Within ML-r2SCAN+rVV10, amorphous HfO₂–Ta₂O₅–La₂O₃–TiO₂ (50 mol% HfO₂, 19.6 mol% Ta₂O₅, 15.5 mol% La₂O₃, 14.9 mol% TiO₂) (remark: a learned potential made the glass) is found to have a formation energy relative to the pure elements of -3.52 eV/atom.

amorphous SiO₂–B₂O₃–ZnO (75.7 mol% SiO₂, 13 mol% B₂O₃, 11.3 mol% ZnO) was studied in ML-r2SCAN+rVV10 (remark: a learned potential made the glass), where its formation energy relative to the pure elements equals -2.76 eV/atom.

amorphous As46S54 was studied in ML-r2SCAN+rVV10 (remark: a learned potential made the glass), where its formation energy relative to the pure elements equals -0.05 eV/atom.

amorphous Ta₂O₅–SnO₂–WO₃ (29.9 mol% Ta₂O₅, 46.8 mol% SnO₂, 23.4 mol% WO₃) was studied in ML-r2SCAN+rVV10 (remark: a learned potential made the glass), where its formation energy relative to the pure elements equals -2.45 eV/atom.